Estimates, from a fitted model

For each compound: ML-estimated work function [electron volts]; ML-estimated rigidity [GPa]; ML-estimated energy of formation [eV/at.]; ML-estimated volume per atom [Å³]; ML-estimated modulus of compression [GPa]
BaGa = 2.31, 15.0, -0.44, 33, 27.8
Sn2SrO5 = 4.55, 63, -2.3, 13.4, 137
AlGe6 = 4.64, 41.7, 0.01, 21, 68
CuInSrTe3 = 4.51, 16.9, -0.8, 30, 33.0
Ta0.8Nb0.2 = 4.26, 63, -0.03, 18.0, 191
Al4S3 = 4.43, 33.8, -0.9, 19.8, 55
SmO6 = 5.41, 15.4, -1.1, 14.7, 32.9
Si2Rh = 4.83, 49.0, -0.50, 14.7, 183